- monoclinic ordered Hf$_{0.6}$Ti$_{0.4}$Cu$_{3}$Se$_{3}$S$_{2}$ (No. 12): ML-r2SCAN predicted energy band gap 0.00 eV
- monoclinic Bi1 Ga1 Rh2 S6 (No. 11): ML-r2SCAN effective mass of electrons 0.97 m₀
- Sn(101)/single-layer PtTe$_{2}$ contact: ML-r2SCAN+rVV10 unrelaxed work of adhesion 0.53 J/m2
- BaZnWSeO8 (C2/c): ML-HSE06 optical dielectric constant 3.46
- (01$\bar{1}$4) trigonal C6 Hf1 Nb5 surface (No. 164): ML-r2SCAN vacuum work function 3.59 eV
- In0.6875Al0.1875Ga0.125As/InAs0.9375Sb0.0625 on ZnTe(110): ML-HSE06 with spin–orbit coupling (remark: this method failed a lab check) band offset CBM(InAs$_{0.9375}$Sb$_{0.0625}$) − CBM(In$_{0.6875}$Al$_{0.1875}$Ga$_{0.125}$As) -0.13 eV
- In3GaBi (P21/m): ML-r2SCAN+rVV10 bare plasma frequency ω$_{pl}$ 5.67 eV
- amorphous Ge17Ga83: ML-r2SCAN+rVV10 (remark: a learned potential made the glass) mass density 5.70 g/cm^3
- monoclinic Cr1 Mg5 Se6 (No. 12): ML-r2SCAN effective mass of electrons 3.2 m₀
- Bi(0001)/single-layer phosphorene contact: ML-r2SCAN+rVV10 unrelaxed work of adhesion 0.36 J/m2
- tetragonal MoO$_{2}$(100) contact on orthorhombic SnS(100): ML-r2SCAN+rVV10 with HSE06 band edges (remark: this method failed a lab check) φ$_{Bn}$ 1.31 eV
- rhombohedral Ac2 Ag1 Ir1 O6 (No. 148): ML-HSE06 predicted energy band gap 1.09 eV
- glassy Ba-Al-Si-O (cation ratio Ba:Al:Si = 63:31:6): ML-r2SCAN (remark: a learned potential made the glass) static dielectric constant ε$_{0}$ 14.1
- tetragonal Hf5 N6 Sc1 (No. 139): ML-PBEsol rigidity modulus 181 GPa
- monoclinic As2 Ca1 (No. 14), copper at an interstitial site (Cu$_{i}$), under the most favorable growth conditions for the defect: ML-r2SCAN+rVV10 with HSE06 band edges (remark: further charges may be stable) defect formation energy at mid-gap 1.13 eV
- monoclinic Cs4 Na1 O12 Pu3 (No. 14): ML-r2SCAN+U rigidity modulus 26.6 GPa
- trigonal Cu1 Mn1 N2 (No. 156), nitrogen-site vacancy (V$_{N}$): ML-HSE06 (remark: further charges may be stable) transition level ε(1+/0) measured from the VBM 0.75 eV
- α-Th(111) contact on tetragonal Cu$_{2}$CdSiTe$_{4}$(001): ML-r2SCAN+rVV10 with HSE06 band edges (remark: this method failed a lab check) φ$_{Bn}$ 0.68 eV
- TiAl2 on 3C-SiC(110): ML-r2SCAN with HSE06 band edges (remark: this method failed a lab check) φ$_{Bn}$ 0.47 eV
- melt-quenched amorphous iron-tungsten-boron (65 at.% Fe, 12 at.% W and 23 at.% B): ML-r2SCAN (remark: a learned potential made the glass; the modulus is about 15% above a fully relaxed glass's) elastic modulus (E) 191 GPa
- monoclinic O15 P2 Y6 Zn1 (No. 5), zinc-site vacancy (V$_{Zn}$), under the most favorable growth conditions for the defect: ML-r2SCAN with HSE06 band edges (remark: further charges may be stable) defect formation energy at mid-gap 0.71 eV
- monoclinic CuAl(10$\bar{1}$)/cubic GaSb(100) junction, lattice match 2: ML-r2SCAN+rVV10 (remark: this method failed a lab check) work of separation 1.67 J/m2
- H-terminated diamond(110) covered by TiAl$_{2}$: ML-r2SCAN with HSE06 band edges (remark: this method failed a lab check) φ$_{Bn}$ 4.91 eV
- HfSi(111)–Ni(111) interface: ML-r2SCAN+rVV10 (remark: this method failed a lab check) work of separation 4.09 J/m2